Surrogate-model predictions

The complex formed by a Lu substitutional on Hf and an As substitutional on O in monoclinic HfO2 [P21/c] was studied in ML-HSE06, where its E_bind (positive means attraction) for As_O (q = +2) + Lu_Hf (q = -1) → (As_O–Lu_Hf) (q = +1) equals 0.79 eV.